Estimates from a network trained on simulations:

FeIn₃Ge₂O₁₀ (P2₁, no. 4); ML-r2SCAN+U (remark: without LO-TO splitting); highest phonon wavenumber at q = 0 (without LO–TO splitting) 810 cm^-1
La4CoN3 (Pm-3m); ML-r²SCAN; predicted E_gap 0.00 eV
NiZn8Ga2 (R3), (01-12) surface; ML-PBEsol; surface energy per unit area 0.92 J/m2
HoRu₂SiS (Cmcm, no. 63); ML-PBEsol; resistivity ρ at 300 K 46.4 μΩ-cm
LaYC4 (C2/m); ML-PBEsol; K0 103 GPa
N (Fd3̄m, no. 227), N interstitial; ML-r2SCAN with HSE06 band edges (remark: further charges may be stable); charge-state transition level (0/−) referenced to the VBM 4.48 eV
amorphous Si65Ba25Al10 oxynitride with 16% N; ML-r2SCAN+rVV10 (remark: a learned potential made the glass); Young's modulus 71 GPa
Os₆Ge₅(131) surface (C2/m, no. 12); ML-r²SCAN; r²SCAN adsorption energy of H₂O -0.64 eV
CsTm2Cu3Se5 (Cmcm); ML-r²SCAN; electron effective mass 0.57 m_e
Hf2Cu2Ga3 (P2221); ML-r²SCAN; ħω_p 2.98 eV
InGa₇N₈ (F4̄3m, no. 216), N on the In site, Δμ at the growth limit of lowest defect ΔHf; ML-r2SCAN with HSE06 band edges (remark: further charges may be stable); E_form (EF at midgap) 6.66 eV
diamond(100) contacted by ScAu; ML-r2SCAN with HSE06 band edges (remark: this method failed a lab check); barrier height ΦBn 4.31 eV
Al(110)/TiS₃ monolayer junction; ML-r2SCAN+rVV10 with HSE06 band edges (remark: this method failed a lab check); barrier height ΦBn 0.12 eV
Zr (P6₃/mmc, no. 194), single selenium impurity atom; ML-r²SCAN; solution energy referenced to the solute's elemental chemical potential -1.16 eV
film of a-Ba₀.₈Ga₀.₂O₀.₈N₀.₂ on 4H-SiC; ML-r2SCAN with hybrid band edges (remark: a learned potential made the glass; this method failed a lab check); conduction band discontinuity (Ba₀.₈Ga₀.₂O₀.₈N₀.₂ relative to 4H-SiC) -0.62 eV
Cu₃Au(111)–SrF₂(111) (fluorite structure) interface; ML-r2SCAN+rVV10 (remark: this method failed a lab check); work of interfacial separation per unit area 0.46 J/m2
MgTe₆O₁₃ (P4̄m2, no. 115); ML-r²SCAN; electron effective mass 1.72 m_e
CaZn₂As₂ (P3̄m1, no. 164), Ca interstitial, Δμ at the growth limit of lowest defect ΔHf; ML-r2SCAN+rVV10 with HSE06 band edges (remark: further charges may be stable); E_form (EF at midgap) 3.22 eV
GeS₂ (R3̄m, no. 166); ML-r2SCAN+rVV10 (remark: without LO-TO splitting); highest phonon wavenumber at q = 0 (without LO–TO splitting) 384 cm^-1
Ru (P63/mmc), dilute Ag solute; ML-r²SCAN; solution energy referenced to the solute's elemental chemical potential 2.03 eV
Ag₃Ir on an a-Al₂O₃ substrate; ML-r²SCAN (remark: a learned potential made the glass); W_sep (unrelaxed) 0.61 J/m2
ThSc₂Sn₄Sb₂Au₆ (P4̄2m, no. 111); ML-r²SCAN; ΔEf -0.54 eV atom⁻¹
Cs3(TeO3)I (P3), I migration by the vacancy mechanism, charge: 3, path: the easiest; ML-r2SCAN on a learned potential's paths; diffusion barrier 0.63 eV
In0.4375Al0.5625As/In0.125Al0.3125Ga0.5625As0.8125P0.1875 on GaP(001); ML-HSE06+SOC (remark: this method failed a lab check); CBM of In₀.₁₂₅Al₀.₃₁₂₅Ga₀.₅₆₂₅As₀.₈₁₂₅P₀.₁₈₇₅ relative to In₀.₄₃₇₅Al₀.₅₆₂₅As 0.24 eV